Estimated by a model fitted to DFT

TaRu(110) on a Zr3Al3C5(0001) substrate by surrogate r2SCAN+rVV10 → interfacial work of separation 3.5 J m-2
palladium(111) on a zirconium pentatelluride (010) substrate by surrogate r2SCAN+rVV10 → interfacial work of separation 1.4 J m-2
AuSn(10-11) on a LuMg(111) substrate by surrogate r2SCAN+rVV10 → interfacial work of separation 3.2 J m-2
zinc(0001) on a LaPt2(100) substrate by surrogate r2SCAN+rVV10 → interfacial work of separation 2.3 J m-2
lanthanum oxytelluride (101) on a lanthanum oxychloride (001) substrate by surrogate r2SCAN+rVV10 → interfacial work of separation 0.4 J m-2
diyttrium carbide (0001) on a CaAgAs(10-10) substrate by surrogate r2SCAN+rVV10 (remark: this method failed a lab check: work of separation) → interfacial work of separation 2.3 J m-2
V3B2(201) on a strontium titanate (100) substrate by surrogate r2SCAN+rVV10 (remark: this method failed a lab check: work of separation) → interfacial work of separation 2.3 J m-2
4H SiC(0001)B on P63/mmc MoS2(0001) by surrogate r2SCAN+rVV10 → interfacial work of separation 0.6 J m-2